At the ML-DD-RSH-CAM level, Nb on the Hf site (Nb_Hf) in HfSnS3 (Pnma) (remark: further charges may be stable) shows a (+/0) level relative to the valence band maximum of 0.7 eV.